Estimated by a model fitted to DFT

We ran ML-r2SCAN+rVV10 on YH2 (111) on Ar (111) (remark: this method failed a lab check: work of separation) and found that its W_sep is 0.21 J/m2. When Fd-3m ScNi2(111) on I4/mcm Fe2B(101) is calculated with ML-r2SCAN+rVV10, the W_sep is 3.92 J/m2. We ran ML-r2SCAN+rVV10 on rutile-type RuO2 (101) with a CoAl (110) overlayer (remark: this method has passed no lab check, and failed one on pairs that react) and found that its W_sep is 3.17 J/m2. When C2/m Ni3Sn4(001) on I4/mcm SrS2(001) is calculated with ML-r2SCAN+rVV10 (remark: this method failed a lab check: work of separation), the W_sep is 1.57 J/m2. We ran ML-r2SCAN+rVV10 on Sc(0001) on BaO-ended BaZrO3(001) (cubic perovskite structure) (remark: this method failed a lab check: a work of adhesion's change between two substrates) and found that its W_sep is 1.37 J/m2. When Cu2CdSiTe4 (110) on BaF2 (110) is calculated with ML-r2SCAN+rVV10, the W_sep is 0.36 J/m2. We ran ML-r2SCAN+rVV10 on AuSn (0001) on KErTe2 (0001) (remark: this method failed a lab check: work of separation) and found that its W_sep is 0.66 J/m2. We ran ML-r2SCAN+rVV10 on ScB2 (10-11) on LaZn (110) and found that its W_sep is 2.48 J/m2. When HfB2 (0001) on Cu2O (111) is calculated with ML-r2SCAN+rVV10 (remark: this method failed a lab check: work of separation), the W_sep is 4.5 J/m2. When R-3c AlF3(0001) on Pnma SnSe(100) is calculated with ML-r2SCAN+rVV10, the W_sep is 0.21 J/m2. We ran ML-r2SCAN+rVV10 on W5Si3 (100) on HfN (100) and found that its W_sep is 2.03 J/m2. When Pt2Si3 (0001) on Ca3SiO (110) is calculated with ML-r2SCAN+rVV10 (remark: this method failed a lab check: work of separation), the W_sep is 2.13 J/m2. We ran ML-r2SCAN+rVV10 on Mo3B2 (110) on ZrB12 (110) and found that its W_sep is 5.07 J/m2. We ran ML-r2SCAN+rVV10 on P63/mmc Ti3Al(10-10) on Fm-3m ThN(100) and found that its W_sep is 2.57 J/m2. When Pt5Se4 (001) on ZrW2 (110) is calculated with ML-r2SCAN+rVV10, the W_sep is 3.62 J/m2. When I-42m Cu2ZnGeS4(001) on C2/c Ba2ZnO3(001) is calculated with ML-r2SCAN+rVV10, the W_sep is 1.11 J/m2.